Estimates, from a fitted model

Columns: ML-estimated compression modulus [gigapascals]; ML-estimated formation enthalpy [eV per atom]; ML-estimated Young's modulus [GPa]; ML-estimated point of fusion [K]
BaMnSe3 = 41.0 -1.30 45 1281
Zr3Ti2B3 = 149 -0.67 250 2125
CCdS3 = 34.4 -0.28 37 863
Ca5Ni3Ge6Sb2O25 = 114 -2.23 100 1740
ZnGaAsS = 75 -0.69 100 1547
Li3BH6 = 19.7 -0.36 37 599
ZrPt2O6 = 245 -1.66 250 1891
Zr3SiC2 = 174 -1.01 300 2744
Cl2Dy3Se7 = 42.5 -1.60 51 1271
Eu4Zr5 (No. 12) = 37.0 -0.06 46 1200
K8Ba3Si3Pb2O17 = 56 -2.36 64 1357
Zn0.1Fe0.9O = 160 -1.49 140 1599
Al0.29Fe0.71O2H = 157 -1.77 190 1216
Rb3Hg2 = 7.2 -0.18 7.0 462
ScOs2.02Si1.98 = 204 -0.69 240 2351
Pb0.9Mg0.1TiO3 = 78 -2.58 110 1378